Properties predicted by machine learning for materials that may not exist (not calculations):

CsWO2F3 (space group Imma, #74) by ML-r²SCAN shifted to the HSE06 gap -> energy at which direct absorption first reaches 1 per micrometre 6.0 eV
Fm-3m CaF2(111) on Fm-3m Cu(100), fit 3 by ML-r²SCAN+rVV10 -> shortest interfacial contact distance 2.2 Å
intermetallic In3ZnAu (space group Cmcm, #63) by ML-r2SCAN meta-GGA -> reflectivity at 633 nm 81 %
K3Ta3O6(BO3)2 (space group P-62m, #189) by ML-HSE06 hybrid DFT -> index of refraction (n) 1.9
RaLa3SF9 (space group P-1, #2) by ML-r2SCAN meta-GGA -> hole effective mass along the c axis 5 m_0
intermetallic Ca3Pd2Ag4 (space group C2/m, #12) by ML-r2SCAN meta-GGA -> universal anisotropy 1.1
intermetallic SrAg2Au4 (space group I4/mmm, #139) by ML-r2SCAN meta-GGA -> unscreened Drude plasma energy 5.2 eV
intermetallic Y4Mg3Co2 (space group P2/m, #10), neutral Co-site vacancy (VCo), Co-rich by ML-r2SCAN meta-GGA -> unrelaxed E_form 0.9 eV